- Si89H11 glass (ρ = 2.258 g/cm³): ML-DFT (r2SCAN) (remark: a learned potential made the glass) static relative permittivity εr 15.5
- Hf0.71Si0.21La0.08O1.307N0.436 glass: ML-DFT (r2SCAN) (remark: a learned potential made the glass) static relative permittivity εr 18.3
- non-crystalline Ti46Al45P9 (at.%, ρ = 2.903 g/cm³): ML-DFT (r2SCAN) (remark: a learned potential made the glass) static relative permittivity εr 17.0
- (Al2O3)0.579(P2O5)0.175(ZrO2)0.246 glass: ML-DFT (r2SCAN) (remark: a learned potential made the glass) static relative permittivity εr 8.6
- (Al2O3)0.289(La2O3)0.273(ZrO2)0.438 glass: ML-DFT (r2SCAN) (remark: a learned potential made the glass) static relative permittivity εr 18.9
- Si0.58Y0.25Al0.17O1.347N0.296 glass: ML-DFT (r2SCAN) (remark: a learned potential made the glass) static relative permittivity εr 9.0
- (ZrO2)0.795(Nb2O5)0.205 glass: ML-DFT (r2SCAN) (remark: a learned potential made the glass) static relative permittivity εr 23.9
- amorphous B53Ge44In3 oxide: ML-DFT (r2SCAN) (remark: a learned potential made the glass) static relative permittivity εr 4.71
- (SiO2)0.627(CaO)0.292(B2O3)0.081 glass: ML-DFT (r2SCAN) (remark: a learned potential made the glass) static relative permittivity εr 6.27
- Hf0.78La0.12Lu0.1O0.532N0.905 glass: ML-DFT (r2SCAN) (remark: a learned potential made the glass) static relative permittivity εr 25.0
- amorphous S21Ge31Sn48: ML-DFT (r2SCAN) (remark: a learned potential made the glass) static relative permittivity εr 31.0
- (Nb2O5)0.328(Bi2O3)0.234(HfO2)0.438 glass: ML-DFT (r2SCAN) (remark: a learned potential made the glass) static relative permittivity εr 23.8
- amorphous Si54La31Hf15 oxide: ML-DFT (r2SCAN) (remark: a learned potential made the glass) static relative permittivity εr 11.6
- In2O3–ZnO–SnO2 glass (33.3 mol% In2O3, 48 mol% ZnO, 18.7 mol% SnO2): ML-DFT (r2SCAN) (remark: a learned potential made the glass) static relative permittivity εr 15.2
- (HfO2)0.869(P2O5)0.047(TiO2)0.042(SrO)0.042 glass: ML-DFT (r2SCAN) (remark: a learned potential made the glass) static relative permittivity εr 16.9
- (BaO)0.37(ZrO2)0.34(HfO2)0.29 glass: ML-DFT (r2SCAN) (remark: a learned potential made the glass) static relative permittivity εr 17.1
- (SiO2)0.734(Y2O3)0.158(Al2O3)0.07(Bi2O3)0.038 glass: ML-DFT (r2SCAN) (remark: a learned potential made the glass) static relative permittivity εr 8.3
- Al0.52Si0.31Hf0.17O1.287N0.302 glass: ML-DFT (r2SCAN) (remark: a learned potential made the glass) static relative permittivity εr 9.4
- (Ga2O3)0.273(SiO2)0.485(B2O3)0.174(Al2O3)0.068 glass: ML-DFT (r2SCAN) (remark: a learned potential made the glass) static relative permittivity εr 6.09
- As14Sb21Te65 glass (at.%): ML-DFT (r2SCAN) (remark: a learned potential made the glass) static relative permittivity εr 39.4
- Ge48P7Se36S9 glass (at.%): ML-DFT (r2SCAN) (remark: a learned potential made the glass) static relative permittivity εr 19.9
- (SiO2)0.83(SnO2)0.17 glass: ML-DFT (r2SCAN) (remark: a learned potential made the glass) static relative permittivity εr 4.84
- (Ga2O3)0.318(ZrO2)0.485(Al2O3)0.197 glass: ML-DFT (r2SCAN) (remark: a learned potential made the glass) static relative permittivity εr 14.2
- (GeO2)0.802(Ta2O5)0.198 glass: ML-DFT (r2SCAN) (remark: a learned potential made the glass) static relative permittivity εr 9.4